Estimated by a model fitted to DFT

CsPbF₃ (100) (Pm3̄m)/TbAsO₄ (110) (I4₁/amd) junction; ML-predicted r2SCAN+rVV10; work of separation: 0.76 J/m²
Im-3m Cr(100) on Pnma LaInO3(110); ML-predicted r2SCAN+rVV10 (remark: this method failed a lab check: work of separation); work of separation: 1.96 J/m²
TiRe (111) (Pm3̄m)/Sb₂Te (0001) (P3̄m1) junction; ML-predicted r2SCAN+rVV10; work of separation: 3.37 J/m²
Nb₂B₃ (010) (Cmcm)/NbN (101̄0) (P6̄m2) junction; ML-predicted r2SCAN+rVV10; work of separation: 3.62 J/m²
CoPt (101) (P4/mmm)/Al₂O₃ (011̄2) (R3̄c) junction; ML-predicted r2SCAN+rVV10 (remark: this method failed a lab check: work of separation); work of separation: 1.82 J/m²
Yb (100) (Fm3̄m)/Fe₃O₄ (100) (Fd3̄m) junction; ML-predicted r2SCAN+rVV10; work of separation: 2.26 J/m²
Cu₆Sn₅ (110) (C2/c)/TiN (100) (Fm3̄m) junction; ML-predicted r2SCAN+rVV10; work of separation: 1.45 J/m²
TbZn (110) (Pm3̄m)/TaC (100) (Fm3̄m) junction; ML-predicted r2SCAN+rVV10; work of separation: 2.38 J/m²